These calculated values have been blurred a little, so none is exact

compound, symmetry, system, functional, result
Hf1 O4 Zr1, Pc, "Al-W pair (Al_Zr–W_Hf), an ordered alloy", approximate HSE06, complex binding energy for Al_Zr⁻¹ + W_Hf⁺¹ -> (Al_Zr–W_Hf)⁰ (positive = bound) 0.07 eV
cubic Sc2O3, Ia-3, N-N pair (N_O–N_O), approximate HSE06, complex binding energy for N_O⁰ + N_O⁺² -> (N_O–N_O)⁺² (positive = bound) 3.98 eV
monoclinic HfO2, P21/c, C-Si pair (C_O–Si_Hf), approximate HSE06, complex binding energy for C_O⁺² + Si_Hf⁰ -> (C_O–Si_Hf)⁺² (positive = bound) 3.77 eV
4H-SiC, P63mc, S-F pair (S_C–F_i), approximate HSE06, complex binding energy for S_C⁺¹ + F_i⁻¹ -> (S_C–F_i)⁰ (positive = bound) 0.83 eV